# ML estimates for known or invented materials (not simulated directly)

| Crystal | Symmetry | Case | Theory | Remark | Result |
|---|---|---|---|---|---|
| tetragonal AgAu9Pd2 | No. 123 | - | ML-DFT-r2SCAN | - | ħω_p 7.0 eV |
| rhombohedral Ca3O6W | No. 148 | - | ML-DFT-r2SCAN | without LO-TO splitting | highest-frequency Γ mode without LO–TO splitting 814 cm⁻¹ |
| Hf18.4Nb8.7Ti2.6Al2.6O67.7 glass | - | - | ML-DFT-r2SCAN | a learned potential made the glass | εs 20 |
| ScRu on a β-Ga2O3(100) substrate | - | - | ML-r²SCAN with HSE06 band edges | this method failed a lab check | n-type Schottky barrier 0.0 eV |
| bismuth telluride (0001) (R-3m)/tantalum carbide (100) (Fm-3m) junction | - | - | ML-r²SCAN+rVV10 | this method failed a lab check | work of interfacial separation 0.6 J m⁻² |
| carbon(110) (Fd-3m)/yttrium phosphide (100) (Fm-3m) junction | - | - | ML-r²SCAN+rVV10 | this method failed a lab check | work of interfacial separation 1.9 J m⁻² |
| tetragonal As6CaO24Th4 | No. 119 | - | ML-DFT-r2SCAN | - | shear modulus μ 42 GPa |
| rhombohedral Be4CMo2N4 | No. 160 | - | ML-r²SCANh | - | predicted energy band gap 1.7 eV |
| triclinic ordered Ti0.75Zr0.25O2 | No. 2 | vacancy-mediated O self-diffusion, ion charge: -2, path: the easiest | ML-HSE06 on a learned potential's paths | - | activation barrier for hopping 0.8 eV |
| rhombohedral CuHf4Ni2Rh | No. 166 | - | ML-DFT-r2SCAN | - | shear modulus μ 50 GPa |
| film of zinc carbonate (10-14) (R-3c) on aluminum phosphide (100) (F-43m), fit 2 | - | - | ML-r²SCAN+rVV10 with HSE06 band edges | - | band offset VBM(ZnCO3) − VBM(AlP) -2.9 eV |
| Si13.9Ta11.7P4Y1.2O69.1 glass | - | - | ML-r²SCAN+rVV10 | a learned potential made the glass | ρ 4.4 g/cc |
| rhombohedral AgAlO2 | No. 166 | O self-interstitial | ML-DFT-HSE06 | further charges may be stable | charge-state transition level (-/0) referenced to the VBM 2.0 eV |
| Ti3B4(001) (Immm)/thulium oxide (110) (Ia-3) junction | - | - | ML-r²SCAN+rVV10 | this method failed a lab check | work of interfacial separation 1.7 J m⁻² |
| Zn0.4375Cd0.5625Se/Hg0.125Zn0.5625Cd0.3125Se on InP(001) | - | - | ML-HSE06+SOC | this method failed a lab check | band offset CBM(Hg0.125Zn0.5625Cd0.3125Se) − CBM(Zn0.4375Cd0.5625Se) -0.1 eV |
| amorphous H85P15 oxynitride with 62% N | - | - | ML-r²SCAN with HSE06's shift | a learned potential made the glass; this method failed a lab check | predicted optical band gap (Tauc) 5.7 eV |
| orthorhombic AlBr4Sc | No. 52 | - | ML-DFT-HSE06 | - | predicted energy band gap 2.2 eV |
| orthorhombic Hf3Mn4P4 | No. 71 | - | ML-DFT-r2SCAN | - | predicted energy band gap 0.0 eV |
| amorphous Ga15Ge7As78 | - | - | ML-DFT-HSE06 | a learned potential made the glass | predicted band gap excluding tail states 1.8 eV |
| orthorhombic CoTa2Te6 | No. 60 | (0 1 0) slab | an ML model of the study of adsorption in HSE06+D4 (starting from r²SCAN's structures) | - | HSE06-D4 adsorption energy of NH3 -0.6 eV |
| tetragonal Ag2AlGaS4 | No. 82 | - | ML-r²SCAN+rVV10 | without LO-TO splitting | highest-frequency Γ mode without LO–TO splitting 432 cm⁻¹ |
| tetragonal SbSnTi4 | No. 107 | - | ML-DFT-r2SCAN | - | ħω_p 2.3 eV |
| orthorhombic Ga2MoO2S4 | No. 35 | - | ML-r²SCANh | without LO-TO splitting | highest-frequency Γ mode without LO–TO splitting 886 cm⁻¹ |
| Cs4Mg3NbCuTe8 | Ibam | - | ML-DFT-r2SCAN | - | static dielectric constant ε0 9 |
| Fr3La(AsO4)2 | P-3m1 | - | ML-DFT-r2SCAN | - | predicted energy band gap 4.6 eV |
| tetragonal Bi2CaLa2 | No. 139 | - | ML-r²SCAN+rVV10 | - | predicted energy band gap 0.0 eV |
| 1L zirconium trisulfide/tantalum diselenide | - | - | ML-r²SCAN+rVV10 with HSE06 band edges | this method failed a lab check | n-type Schottky barrier 0.9 eV |
| monoclinic AgF8Zn3 | No. 8 | - | ML-DFT-r2SCAN | - | hole effective mass 5 m_e |
| triclinic AsMo2ReSe3 | No. 2 | - | ML-DFT-r2SCAN | - | shear modulus μ 40 GPa |
| Pm(0001) (P63/mmc) on a zinc gallate (110) (Fd-3m) substrate | - | - | ML-r²SCAN+rVV10 with HSE06 band edges | this method failed a lab check; 4f levels left out | n-type Schottky barrier 0.3 eV |
| In0.3125Al0.4375Ga0.25N/Al0.5Ga0.5Sb on GaN(0001) | - | - | ML-HSE06+SOC | this method failed a lab check | band offset CBM(Al0.5Ga0.5Sb) − CBM(In0.3125Al0.4375Ga0.25N) 0.1 eV |
| lanthanum(111) in contact with K-terminated potassium magnesium fluoride (001) (cubic perovskite type) | - | - | ML-r²SCAN+rVV10 with HSE06 band edges | - | n-type Schottky barrier 2.5 eV |